{"compound": "CuLuBaSe3", "space_group": "Pnma", "system": "(112) face", "method": "ML-r²SCAN", "surface energy [J/m²]": 0.56}